- Al₀.₈₈Hf₀.₁₂O₀.₉₈₅N₀.₃₈₃ glass: ML-r2SCAN+rVV10 (remark: a learned potential made the glass) Young's modulus 179 GPa
- Ca₀.₅Si₀.₄₆W₀.₀₄O₁.₁₃₉N₀.₂₆₇ glass: ML-r2SCAN+rVV10 (remark: a learned potential made the glass) Young's modulus 85 GPa
- (Ta₂O₅)₀.₂₃₅(TiO₂)₀.₃₀₉(BaO)₀.₂₄₇(GeO₂)₀.₂₁ glass: ML-r2SCAN+rVV10 (remark: a learned potential made the glass) Young's modulus 76 GPa
- amorphous P22Te78: ML-r2SCAN+rVV10 (remark: a learned potential made the glass) Young's modulus 19.8 GPa
- amorphous Hf66Si22Bi12 oxide: ML-r2SCAN+rVV10 (remark: a learned potential made the glass) Young's modulus 111 GPa
- Ni₅₈B₉Se₃₃ glass (at.%): ML-r2SCAN (remark: a learned potential made the glass; the modulus is about 15% above a fully relaxed glass's) Young's modulus 60 GPa
- Sn₃₀Ga₁₁As₃₈Te₂₁ glass (at.%): ML-r2SCAN+rVV10 (remark: a learned potential made the glass) Young's modulus 37.5 GPa
- amorphous Fe63Zr25P12: ML-r2SCAN (remark: a learned potential made the glass; the modulus is about 15% above a fully relaxed glass's) Young's modulus 124 GPa
- amorphous Zn67Si33 oxide: ML-r2SCAN+rVV10 (remark: a learned potential made the glass) Young's modulus 81 GPa
- Co₅₉Al₇Fe₆B₂₈ glass (at.%): ML-r2SCAN (remark: a learned potential made the glass; the modulus is about 15% above a fully relaxed glass's) Young's modulus 198 GPa
- (In₂O₃)₀.₃₂₄(CaO)₀.₃₂₄(SnO₂)₀.₂₆₈(Ga₂O₃)₀.₀₈₅ glass: ML-r2SCAN+rVV10 (remark: a learned potential made the glass) Young's modulus 102 GPa
- (Ga₂O₃)₀.₃₄₇(In₂O₃)₀.₂₆₆(SnO₂)₀.₃₃₉(SiO₂)₀.₀₄₈ glass: ML-r2SCAN+rVV10 (remark: a learned potential made the glass) Young's modulus 115 GPa